Surrogate-model predictions

With ML-estimated HSE06 hybrid DFT, we obtain for the C–Hf complex (C_P–Hf_In) in zinc blende InP (F-43m) a binding energy (positive if they attract) (C_P(-1) + Hf_In(+1) → C_P–Hf_In(0)) of 0.42 eV.